Calculated results with some random noise added

1. α-quartz SiO2 (P3221), C on O's site next to interstitial F: approximate HSE06 (remark: C_O–F_i can rearrange into a lower defect; F_i can rearrange into a lower defect) association energy for C_O(0) + F_i(-1) → C_O–F_i(-1) 0.57 eV
2. monoclinic HfO2, Al_Hf-La_Hf pair: approximate HSE06 (remark: the host may rearrange around Al_Hf–La_Hf(0)) binding energy of the pair in charge state 0 1.96 eV